Estimates, from a fitted model

# ML-estimated refractive index; ML-estimated volume per atom [Å³]; ML-estimated bulk modulus [GPa]; ML-estimated total thermal conductivity [W/m·K]
Ca1 Li1 O12 Re3: 1.86 15.1 36.3 1.8
BaSr(CO3)2: 1.64 13.9 54 1.3
Gd1 O6 Rb1 Si2: 1.65 14.9 67 2.0
NaHC2N2: 1.48 14.3 13.2 2.1
SiSnF6: 1.55 13.4 29.3 1.4
PbTeO4: 2.16 14.2 78 2.0
B2 Ba1 S8 Si2: 2.19 21 34.2 1.5
KYb(SiO3)2: 1.63 13.7 77 4.5
Ge0.08SeSn0.92: 4.44 27 34.2 1.0
As1 C1 K1 O1: 1.90 22 16.3 2.1
F1 Ge1 I1: 2.28 26 20.0 1.2
KH4CO3: 1.48 10.3 19.3 1.4
Cd1 F7 I1 Pt1 Sr1: 1.65 17.5 38.4 0.8
MgClF (magnesium chloride fluoride): 1.56 16.2 49.7 5.9
LaScS3: 2.74 22 79 1.8
Fe1 La1 Mn1 O6 Ti1: 2.39 11.5 154 2.9
Cl3 Co1 K1: 1.68 24 22.1 1.2
Ba0.0291Sr0.0009Al1.99Zn0.91Fe0.04Ni0.04O4: 1.78 9.6 207 7.4
BiS0.16Se0.84I (Pnma): 3.59 32 23.4 0.58
Br3 Co1 H4 N1: 1.85 16.0 16.4 1.6
Cs1 F4 Y1: 1.46 18.5 42.5 1.9
Bi6W0.4Mo0.6O12: 2.55 15.6 64 1.0
Er0.5Yb1.5O3: 1.92 14.1 147 4.4